Estimates for ideal, clean interfaces

Crystal & Functional & Ideal work of separation (W$_{sep}$) [J/m²] \\
\hline
LuMg(110) on top of ZrMo$_{2}$(111) & surrogate r2SCAN+rVV10 & 3.57 \\
I-42d ZnSiAs2(110) on Pm-3m KZnF3(110) & surrogate r2SCAN+rVV10 & 0.99 \\